Calculated results with some random noise added

HfO2 (#29), substitutional lanthanum impurity at the hafnium site neighboring a substitutional yttrium impurity at the hafnium site
functional: approximate HSE06
remark: the host may rearrange around La_Hf–Y_Hf(+1); the host may rearrange around La_Hf(+1)
binding energy of the complex (> 0 is attractive) for La_Hf^+ + Y_Hf^0 ⇌ (La_Hf-Y_Hf)^+: 0.57 eV